# ML estimates for known or invented materials

- Cr2YZrS6 (P21/c): ML-r²SCAN transport spin polarization Pt 98 %
- Sr₅PdGa₄ (P4/mmm, #123): ML-r²SCAN interband ε2 at 5 eV 4.15
- NaSrHfSbO₆ (F-43m, #216), at 300 K: ML-r²SCAN frequency at which the normalised accumulated lattice thermal conductivity reaches 90% 327 cm⁻¹
- NiSeO₄·H₂O (C2/c, #15): ML-r²SCAN+U density ρ 3.88 g/cm³
- BaSr₈Sc₃Te₆As₃S₃ (Pm, #6): ML-r²SCAN+rVV10 and r²SCAN largest longitudinal piezoelectric voltage constant 20 mV m/N
- TiGe (Pnma, #62): ML-r²SCAN reflectivity for light of wavelength 450 nm 44.2 %
- BiAl₂RhO₈ (Cmmm, #65): ML-r²SCAN upper limit of the phonon spectrum 799 cm⁻¹
- Hg₇P₅Se (Cmcm, #63): ML-r²SCAN E-modulus 43.7 GPa
- Ti₈Rh₃Pd (P2, #3): ML-r²SCAN abs. cross section per particle volume (small sphere in water, 400–700 nm) 13.0 μm²/μm³
- PdAlBi2 (P-3m1): ML-r²SCAN color coordinate L* 85.4
- Na2Sm2IrO7 (R-3c): ML-r²SCAN vibrational Helmholtz free energy at 1000 K -260 meV atom⁻¹
- Mg₂Au₃Mn₄ (C2/m, #12): ML-r²SCAN maximum plasma energy ħω_p 4.63 eV